Rough figures, taken from calculations and perturbed at random

compound & system & theory & transition level below conduction band (-1/-2) [eV] \\
\hline
4H-SiC & Mg_Si-O_i complex & approximate HSE06 & 1.14 \\